* Sc$_{0.9}$Si$_{0.1}$O$_{1.33}$N$_{0.15}$/GaN: ML-r2SCAN with hybrid band edges (remark: a learned potential made the glass; this method failed a lab check) ΔE$_{c}$ (Sc$_{0.9}$Si$_{0.1}$O$_{1.33}$N$_{0.15}$ minus GaN) 1.8 eV
* Sr$_{0.8}$Sc$_{0.2}$O$_{1.1}$/GaN: ML-r2SCAN with hybrid band edges (remark: a learned potential made the glass; this method failed a lab check) ΔE$_{c}$ (Sr$_{0.8}$Sc$_{0.2}$O$_{1.1}$ minus GaN) 1.3 eV